A fitted model's guesses for possibly hypothetical materials (not first-principles results).

Calculations on the rubidium osmium oxide Rb3OsO5 in Cmcm, No. 63 with ML-r²SCAN yield a distance to the next conduction band of its spin of 0.02 eV.
With ML-r2SCAN+rVV10 and r2SCAN, we obtain for Ga2Te3 in Cc a largest longitudinal g of 30 mV m/N.
Calculations on the lanthanum gallium selenide La3GaSe6 in I-42d, No. 122 with ML-r2SCAN+rVV10 shifted to the HSE06 gap yield a birefringence at 589 nm of 0.046.
With ML-r2SCAN+rVV10, we obtain for the samarium telluride Sm2Te in Cmcm, No. 63 a reflectance (450 nm) of 35.6 %.
Calculations on the zirconium indium sulfide Zr3InS in Pnma, No. 62 with ML-r²SCAN yield a lowest plasmon of 16.8 eV.
Calculations on celsian (Al2BaO8Si2) with ML-r²SCAN yield a Debye temperature of the mean phonon frequency of 926 K.
With ML-r²SCAN, we obtain for the Ta-Ti-Nb compound TaTiNb in C2/m, No. 12 an absorption of a small sphere in water (400 to 700 nm) of 15.2 μm²/μm³.
Calculations on the Y-Sn-In compound Y3Sn9In2 in Immm, No. 71 with ML-r²SCAN yield an interband ε2 (1.5 eV) of 40.1.
Calculations on the Hf-Mg-Pt-Au compound HfMg3Pt4Au4 in P-6c2, No. 188 with ML-r²SCAN yield a plasmonic quality −ε1/ε2 at 633 nm of 0.25.
Calculations on the silver thallium aluminum selenide Ag2TlAlSe4 in I-4, No. 82 with ML-r2SCAN+rVV10 yield a vibrational free energy (298 K) of -53 meV/atom.
Calculations on As7In8N in F-43m, No. 216 with ML-r2SCAN+rVV10 yield a Debye temperature of the mean phonon frequency of 311 K.
With ML-r²SCAN, we obtain for TiTa2B6 in P6/mmm an interband ε2 (0.75 eV) of 33.6.